Estimates, from a fitted model

Each compound, then its ML-estimated band-gap energy [eV]
CeClS: 2.29
ZnSiSb$_{2}$: 1.18
Sr3Mn2Cu2S2O5: 1.24
ZrAgRbS$_{3}$: 1.82
Mg0.75Zn0.25GeAs2: 1.37
NdKSe$_{4}$ (P4/nbm): 1.62
K$_{0.22}$Tl$_{1.78}$VCuS$_{4}$: 1.41
Cs2LiLuBr6: 6.15
PbTe$_{0.55}$S$_{0.21}$Se$_{0.14}$O$_{0.1}$: 0.43
Bi0.52Sb1.48Te4Pb: 0.22
Al$_{2}$LiBaGeH$_{5}$: 1.86
Na$_{1.2}$Cs$_{0.8}$CdGe$_{3}$S$_{8}$: 3.03
Tl$_{4}$P$_{6}$S$_{11}$O$_{26}$: 4.01
AgIn$_{3}$P$_{2}$Se$_{1.85}$O$_{0.15}$: 0.93
Nb$_{2}$Se$_{3}$O$_{11}$: 3.66
Ge$_{0.09}$TePb$_{0.91}$: 0.30